Surrogate-model predictions for materials that may not exist (not simulated directly).

[ML-r²SCAN+rVV10] C16H10F10KNO (P-1): hole mass = 14 m_e
[ML-r²SCAN+rVV10] Ca(111) on Al-ended LiAlO2(101) (γ-LiAlO2 structure) (remark: this method failed a lab check): work of separation = 1.9 J/m²
[ML-r²SCAN] Ca2Hf6Nb2O25Si3 (P-31m, No. 162): shear modulus = 64 GPa
[ML-r²SCAN] La3Si2 (P4/mbm, No. 127), (211) surface: work function = 2.9 eV
[ML-r²SCAN] CoGa5V (P4/mmm, No. 123), (101) surface: surface energy = 1.3 J/m2
[ML-r²SCAN+rVV10] tetragonal cadmium silicon arsenide (101)/monoclinic hafnium oxide (10-1) interface (remark: this method failed a lab check): work of separation = 0.7 J/m²
[ML-HSE06] FeSm2OsO6 (P21/c), (10-2) surface, from the bulk band edges (remark: 4f levels left out): ionization energy = 4.2 eV
[ML-HSE06] AlLaO3 (R-3c, No. 167), platinum substituting for aluminum (Pt_Al) (remark: further charges may be stable): transition level above valence band (+1/0) = 3.4 eV
[an ML model of a learned potential] amorphous As44Ga19Se37: density = 4.6 g/cm³
[ML-r²SCAN+rVV10 with HSE06 band edges] osmium (0001) in contact with magnesium aluminate (001): electron barrier = 3.7 eV
[ML-r²SCAN+rVV10] orthorhombic iron diselenide (101)/rhombohedral KSmS2 (10-14) interface (remark: this method failed a lab check): work of separation = 0.5 J/m²
[ML-r²SCAN+rVV10] C12H8MoN2O4Zn (P21/m, No. 11), (30-1) surface, from the bulk band edges: ionization energy = 6.5 eV
[ML-r²SCAN] Ga2Pr3Si4 (C2/m, No. 12): shear modulus = 48 GPa
[an ML model of a dielectric-dependent hybrid with spin–orbit coupling] junction between K0.5Na0.5TaO3 and Sr0.5Pb0.5Hf0.5Ti0.5O3 grown on AgNbO3(001) (remark: this method failed a lab check): hole barrier from the first layer into the second = -1.2 eV
[an ML model of a learned potential] non-crystalline Al0.45Sc0.2La0.2Si0.15O1.575: density = 3.9 g/cm³
[ML-r²SCAN] Ba2O6SrU (R-3, No. 148), neutral oxygen monovacancy (V_O), oxygen chemical potential at its upper limit: defect formation energy = 5.1 eV
[ML-r²SCAN+rVV10] non-crystalline Ga0.13Te0.03S0.84 (remark: a learned potential made the glass): formation energy = -0.1 eV/atom
[ML-r²SCAN] CaGe4Pb9PdTm15 (P-43m, No. 215), neutral germanium monovacancy (V_Ge), germanium chemical potential at its upper limit: defect formation energy = 3.0 eV
[ML-r²SCAN] Li2SeO4 (P21212) (remark: without LO-TO splitting): top optical phonon = 931 cm-1
[ML-r²SCAN] Ag12Sn3Zn (P4/mmm, No. 123): shear modulus = 22 GPa
[ML-r²SCAN with HSE06 band edges] AsBO4 (P3121, No. 152), carbon substituting for oxygen (C_O) (remark: further charges may be stable): transition level above valence band (0/-1) = 4.4 eV
[ML-r²SCAN+U] Cu6O5Rb4 (P-62c, No. 190): estimated band gap = 1.8 eV
[an ML model of a dielectric-dependent hybrid with spin–orbit coupling] junction between lanthanum lutetium oxide and potassium tantalate grown on LaLuO3(001) (remark: this method failed a lab check): electron barrier from the first layer into the second = -3.3 eV
[ML-HSE06 with spin–orbit coupling] junction between InAlSb (In fraction 0.25) and gallium antimonide grown on Al0.3125Ga0.6875Sb(001) (remark: this method failed a lab check): hole barrier from the first layer into the second = -0.3 eV
[ML-r²SCAN] GeN3S2Si2Te (P3, No. 143), neutral nitrogen monovacancy (V_N), nitrogen chemical potential at its upper limit: defect formation energy = 5.3 eV
[ML-r²SCAN] KSn2I4Br (Cmcm): shear modulus = 5 GPa
[ML-r²SCAN+rVV10] BrCaClFr2I2 (P2/c, No. 13): estimated band gap = 4.5 eV
[ML-r²SCAN] non-crystalline SiAlOxNy (Si:Al = 93:7, O:N = 78:22) (remark: a learned potential made the glass): formation energy = -2.4 eV/atom
[ML-r²SCAN+rVV10] bilayer TaCoI2 (remark: this method failed a lab check): work of separation = 0.29 J/m²
[ML-r²SCAN+rVV10] cubic neodymium monoselenide (100)/fcc copper (111) interface, fit 3 (remark: this method failed a lab check): work of separation = 1.7 J/m²
[ML-r²SCAN+rVV10] C20H20N2O8Rh (P-1, No. 2): shear modulus = 7 GPa
[ML-r²SCAN] Fe2O15Se4 (P21, No. 4): static permittivity = 8